Approximate values from a learned model (not calculations):

compound; symmetry; system; theory; lattice thermal diffusivity [mm²/s]
Ba3FeV2O9; C2, no. 5; at 300 K; ML-r2SCAN+U; 1.03
Ca4OBr6; P63mc, no. 186; at 300 K; ML-r2SCAN+rVV10; 0.51
C4H9Br2NO2; P212121, no. 19; at 300 K; ML-r2SCAN meta-GGA; 0.52
ZnSiAsP; I212121; at 300 K; ML-r2SCAN meta-GGA; 11.3
InSb3Te2Se2; Cmc21, no. 36; at 300 K; ML-r2SCAN+rVV10; 0.66
MnGe2S6; C2; at 300 K; ML-r2SCAN+rVV10; 5.6
Ba2GdCu3O6; P4/mmm, no. 123; at 300 K; ML-r2SCAN+U; 1.61
Ba2GdOsO6; Fm-3m, no. 225; at 300 K; ML-r2SCAN meta-GGA; 2.16